Surrogate-model predictions

Compound	Functional	Remark	Ideal work of separation (W_sep) [J/m²]
Fm-3m Rh(100) on Pm-3m PrMg(110)	ML-predicted r2SCAN+rVV10	-	4.19
HfB12(100) on Nb3Al2C(100)	ML-predicted r2SCAN+rVV10	-	4.38
FeNi(101) on β-W(110)	ML-predicted r2SCAN+rVV10	-	4.57
PbF2(111) on RbYS2(0001)	ML-predicted r2SCAN+rVV10	-	0.25
Ti(10-11) on Ba3Nb2O8(0001)	ML-predicted r2SCAN+rVV10	this method failed a lab check: work of separation	1.28
Ir2P(110) on SrMg2As2(0001)	ML-predicted r2SCAN+rVV10	this method failed a lab check: work of separation	1.87
Fm-3m TiC(100) on I-42d CuInS2(110)	ML-predicted r2SCAN+rVV10	this method failed a lab check: work of separation	0.91
Nb4AlC3(0001) on ZrB2(10-11)	ML-predicted r2SCAN+rVV10	-	4.18